Approximate values from a learned model for real and hypothetical materials

ML-r2SCAN+SOC gives C13H13F2IN2 (P-1, triclinic) a SOC-induced valence-band spin splitting of 0.0 meV.

ML-r2SCAN+SOC predicts that H21La10O7SrZn (P-1, triclinic) has a SOC-induced valence-band spin splitting of 0.0 meV.

ML-r2SCAN+SOC predicts that CsFRb2Se (P21/m, monoclinic) has a SOC-induced valence-band spin splitting of 0.0 meV.

ML-r2SCAN+SOC predicts that Co3InO6 (C2/m, monoclinic) has a SOC-induced valence-band spin splitting of 0.0 meV.

ML-r2SCAN+SOC gives Ag2GeMgS4 (Pc, monoclinic) a SOC-induced valence-band spin splitting of 1.1 meV.

ML-r2SCAN+SOC predicts that thionyl fluoride (SOF2) (Pca21, orthorhombic) has a SOC-induced valence-band spin splitting of 0.0 meV.

ML-r2SCAN+SOC predicts that K3S8Y3Zr (R-3m, rhombohedral) has a SOC-induced valence-band spin splitting of 0.0 meV.

ML-r2SCAN+SOC predicts that Cs4F12Rb2Sn3 (Cmcm, orthorhombic) has a SOC-induced valence-band spin splitting of 0.0 meV.

ML-r2SCAN+SOC gives CoGaRuTa (F-43m, cubic) a SOC-induced valence-band spin splitting of 1.6 meV.

ML-r2SCAN+SOC gives CaK2O12P4 (I-4, tetragonal) a SOC-induced valence-band spin splitting of 0.2 meV.

ML-r2SCAN+SOC predicts that CaAg2SnSe4 (Pmn21) has a SOC-induced valence-band spin splitting of 0.5 meV.

ML-r2SCAN+SOC predicts that Ag2HfNa2Se4 (C222, orthorhombic) has a SOC-induced valence-band spin splitting of 13.5 meV.

ML-r2SCAN+SOC gives HISeTh (R3m, rhombohedral) a SOC-induced valence-band spin splitting of 91.4 meV.

ML-r2SCAN+SOC gives Ag2Cu(NO2)4 (P21/c) a SOC-induced valence-band spin splitting of 0.0 meV.

ML-r2SCAN+SOC predicts that Cs2LaBiSe4 (P2/m) has a SOC-induced valence-band spin splitting of 0.0 meV.

ML-r2SCAN+SOC gives K7Li4O16RbSb4 (C2/m, monoclinic) a SOC-induced valence-band spin splitting of 0.0 meV.